We used a machine-learned model to estimate what the named method would give for every value below; these are not calculations or measurements. Some random noise has been added.

ML-estimated r2SCAN+rVV10 puts the relaxed work of separation (cost per unit area of detaching the film, with the impurity on the more favourable face) for the CoAl(110)/baddeleyite-structured ZrO2(-111) interface with 0.54 ML of hydrogen (remark: this method failed a lab check: a work of adhesion's change between two substrates) at 0.66 J m⁻².
Going by ML-estimated HSE06, the binding energy for neutral pair from neutral constituents (energy cost of separating the pair) for a defect pair of vanadium at a substitutional site and interstitial Au in Ge should be about 2.24 eV.
As for the manganese-nitrogen pair (Mn_Sr–Nᵢ) in tetragonal strontium titanate, the E_bind (positive = bound) for neutral defects with ML-estimated HSE06 comes out at 5.0 eV.
With ML-estimated r2SCAN+rVV10, the relaxed interfacial work of separation for quartz-structured SiO2(0001) coated with Ag(001), with fluorine at a dose of 1.3e15 cm^-2 at the boundary (remark: this method failed a lab check: a work of adhesion's change between two substrates) is 0.4 J m⁻².
The ML-estimated r2SCAN number for the dopant segregation energy (best interface site relative to the semiconductor interior, negative if the interface is preferred) of gallium substituting for Si at an interface site in the a-Nb0.9Ti0.1O2.45/SiGe(001) stack (remark: an idealized interface; a learned potential made the glass) is -0.9 eV.
We consider an extra nickel atom between lattice sites at the interface of Yb (fcc) on Si(110) (remark: an idealized interface), for which the ML-estimated r2SCAN segregation energy (negative when the best interface site is more stable than a site inside the semiconductor) is -1.91 eV.
[ML-estimated r2SCAN] The work of adhesion (energy per area to part the interface into relaxed surfaces, leaving the impurity where the energy is lower) for Sc(0001) bonded to Ta-terminated Ta2B(001) with 7.5 atoms/nm² of fluorine in between (remark: not checked against measurements) is about 2.10 J m⁻².
Turning to LiF(110) coated with Nb(110), with hydrogen at a coverage of 0.56 ML at the boundary (remark: this method failed a lab check: a work of adhesion's change between two substrates), the ML-estimated r2SCAN+rVV10 work of separation (relaxed separated slabs minus the joined interface, per unit area, with the impurity on its preferred side) amounts to 0.51 J m⁻².
The value we adopt for the ML-estimated r2SCAN+rVV10 relaxed adhesion energy (work per area to split the interface, minimized over which surface keeps the impurity) of the Nb(110)/GaN(10-10) interface with carbon at 3/4 monolayer coverage (remark: this method failed its lab check) is 1.90 J m⁻².
With ML-estimated r2SCAN, the segregation energy per dopant atom for an extra palladium atom between lattice sites at the YPt2/Si(110) interface (remark: an idealized interface) is -0.83 eV.
Evaluating the pair binding energy (neutral defects, energy cost of separating the pair) for a vacancy of Al next to B on Al's site in zinc-blende AlAs (F-43m) with ML-estimated HSE06 gives about 0.4 eV.
With the ML-estimated HSE06 functional, the interstitial trapping energy for germanium (Ge) containing an interstitial tungsten atom attached to a vacant site bordered by one B in substitutional positions (remark: all defects neutral) works out to 4.36 eV.
With ML-estimated HSE06, the cumulative binding energy for a complex of one vacancy and one Bi and two Si on adjoining lattice sites in germanium (remark: all defects neutral) is about 2.0 eV.
